* AgZn2 [C2/m]: ML-r2SCAN bulk elastic modulus 102 GPa
* NaBaNbTe4 [P2_1/m]: ML-HSE06 estimated energy gap 1.39 eV
* Ge/Si0.875Ge0.125 on GaAs(001): ML-HSE06 with spin–orbit coupling (remark: this method failed a lab check) valence band offset of Ge with respect to Si0.875Ge0.125 0.54 eV
* amorphous Si70Ba30 oxynitride with 49% N: ML-r2SCAN+rVV10 (remark: a learned potential made the glass) formation energy per atom (E_form) -2.15 eV/atom
* TiIrAs [F-43m]: ML-HSE06 enthalpy of formation -1.05 eV/atom
* LuScP2 [P4/mmm]: ML-r2SCAN enthalpy of formation -1.73 eV/atom
* TaP2NCl12 [C2/c]: ML-r2SCAN+rVV10 average electron effective mass 6.5 m₀
* Sc3OF5 [P1]: ML-r2SCAN+U enthalpy of formation -3.84 eV/atom
* LiAg2F9 [Ibca]: ML-r2SCAN enthalpy of formation -1.30 eV/atom
* interface of Al0.0625Ga0.9375As with In0.25Al0.75P (substrate: GaAs(001)): ML-HSE06 with spin–orbit coupling (remark: this method failed a lab check) conduction band offset of In0.25Al0.75P with respect to Al0.0625Ga0.9375As -0.11 eV
* Cr3Rh [Fm-3m]: ML-r2SCAN (remark: without LO-TO splitting) maximum zone-center phonon frequency (no LO-TO splitting) 256 cm^-1
* Sr3Fe2Ge3O12 [Ia-3d]: ML-r2SCAN+U and HSE06 ε_inf 3.71